Machine-learning estimates, not calculations

We ran surrogate r2SCAN+rVV10 on a film of cubic trivanadium silicide (110) on fcc rhodium (110) and found that its W_sep is 6.77 J m-2.
When a film of B2 TbMg (110) on tetragonal dicobalt boride (211) is calculated with surrogate r2SCAN+rVV10, the W_sep is 3.35 J m-2.
When a film of body-centered tetragonal indium (101) on hexagonal potassium antimonide (0001) is calculated with surrogate r2SCAN+rVV10 (remark: this method failed a lab check: work of separation), the W_sep is 0.75 J m-2.
When a film of hexagonal carbon (0001) on silica (100) (P4_32_12) is calculated with surrogate r2SCAN+rVV10 (remark: this method failed a lab check: work of separation), the W_sep is 0.39 J m-2.
We ran surrogate r2SCAN+rVV10 on a film of fcc palladium (111) on cubic RuGe (110) (remark: this method failed a lab check: work of separation) and found that its W_sep is 3.5 J m-2.
When R-3c GaF3(0001) on Pnna SnWO4(010) is calculated with surrogate r2SCAN+rVV10, the W_sep is 0.84 J m-2.
When a film of orthorhombic Pd2B (110) on rhombohedral CaPdF6 (01-12) is calculated with surrogate r2SCAN+rVV10 (remark: this method failed a lab check: work of separation), the W_sep is 1.12 J m-2.
When a film of CsCl-type PrCd (100) on rock-salt holmium monosulfide (100) is calculated with surrogate r2SCAN+rVV10, the W_sep is 1.68 J m-2.
When a film of orthorhombic molybdenum trioxide (100) on orthorhombic SrNb6O16 (010) is calculated with surrogate r2SCAN+rVV10, the W_sep is 0.47 J m-2.
We ran surrogate r2SCAN+rVV10 on a film of tetragonal hafnium dihydride (101) on orthorhombic platinum silicide (011) and found that its W_sep is 2.55 J m-2.
When a film of C15 YNi2 (100) on body-centered tetragonal indium (110) is calculated with surrogate r2SCAN+rVV10, the W_sep is 2.5 J m-2.
We ran surrogate r2SCAN+rVV10 on a film of cubic niobium-tin (110) on cubic ScPt (110) and found that its W_sep is 3.36 J m-2.
We ran surrogate r2SCAN+rVV10 on a film of cubic lead selenide (100) on cubic TbNiSb (110) and found that its W_sep is 1.17 J m-2.
When a film of hexagonal SrPd5 (0001) on anti-Ruddlesden-Popper Ca4P2O (001) is calculated with surrogate r2SCAN+rVV10 (remark: this method failed a lab check: work of separation), the W_sep is 2.37 J m-2.
We ran surrogate r2SCAN+rVV10 on Pm-3m Pd3Sn(111) on Fmmm Rb2P3(001) (remark: this method failed a lab check: work of separation) and found that its W_sep is 0.57 J m-2.
We ran surrogate r2SCAN+rVV10 on a film of orthorhombic YGe3 (010) on hexagonal ZrNi3 (10-10) and found that its W_sep is 3.38 J m-2.
We ran surrogate r2SCAN+rVV10 on a film of tetragonal SrGa4 (103) on tetragonal tungsten monoboride (112) and found that its W_sep is 2.26 J m-2.
When a film of cubic bismuth stannate (110) on cubic gallium antimonide (110) is calculated with surrogate r2SCAN+rVV10, the W_sep is 0.6 J m-2.
We ran surrogate r2SCAN+rVV10 on a film of cubic niobium-tin (100) on α-MoGe2 (101) and found that its W_sep is 3.68 J m-2.
When a film of hexagonal Zr5Si3 (10-10) on tetragonal K2HgO2 (001) is calculated with surrogate r2SCAN+rVV10 (remark: this method failed a lab check: work of separation), the W_sep is 2.93 J m-2.
We ran surrogate r2SCAN+rVV10 on the MnP-type nickel monosilicide (210)–magnesium (0001) interface (remark: this method has passed no lab check, and failed one on pairs that react) and found that its W_sep is 2.2 J m-2.
When a film of C15 NdPt2 (110) on cubic ZrMo2 (110) is calculated with surrogate r2SCAN+rVV10, the W_sep is 4.66 J m-2.
We ran surrogate r2SCAN+rVV10 on a film of fcc cobalt (111) on orthorhombic Cs2P3 (111) (remark: this method failed a lab check: work of separation) and found that its W_sep is 1.35 J m-2.
We ran surrogate r2SCAN+rVV10 on a film of cubic zinc selenide (111)A on rhombohedral KLaTe2 (0001) and found that its W_sep is 0.23 J m-2.